Estimated by a model fitted to DFT

Calculations on hafnium ditelluride (0001) on Ba$_3$SnO (111) with ML-predicted r²SCAN+rVV10 yield a work of separation (WoS) of 1.2 J/m². With ML-predicted r²SCAN+rVV10, we obtain for niobium-tin (110) on ferroelectric orthorhombic zirconia (110) (remark: this method failed a lab check: work of separation) a work of separation (WoS) of 2.51 J/m².